Approximate values from a learned model for real and hypothetical materials.

With ML-r2SCAN+rVV10, we obtain for the gadolinium iridium telluride Gd2IrTe in #63 a rigidity modulus of 33.1 GPa.